The (2-10) surface of TlTmHfSe4 (P-1) was studied in ML-r2SCAN meta-GGA (remark: 4f levels left out), where its ionization potential (IP) equals 5.52 eV. A substitutional H impurity at the O site (H_{O}) in CsLaO2 (Cm) was studied in ML-HSE06 hybrid DFT (remark: further charges may be stable), where its acceptor ionization energy (1-/0) equals 4.15 eV. Si (111) contacted by ScNi2Ga, with C segregation was studied in ML-r2SCAN with HSE06 band edges (remark: this method failed a lab check), where its n-type SBH equals 0.32 eV. Within ML-r2SCAN meta-GGA, Zn2Ga3Al4 (C2/m) is found to have a formation energy from the elements of 0.11 eV per atom. Within ML-r2SCAN meta-GGA, Sr3AlRhO6 (R-3c) is found to have a hole effective mass mh* of 3.8 m0. Within ML-HSE06 with spin–orbit coupling, the InP/Hg0.375Cd0.625S0.875Te0.125 interface on a (001) MgSe0.875Te0.125 substrate (remark: this method failed a lab check) is found to have a valence band step from Hg0.375Cd0.625S0.875Te0.125 to InP of 0.29 eV. Within ML-r2SCAN meta-GGA, the (0 0 1) facet of KCaBi2 (C2/m) is found to have a work function φ of 2.35 eV. Si10H16Br6O6 (P21/c) was studied in ML-r2SCAN+rVV10, where its CBM effective mass equals 2.8 m0.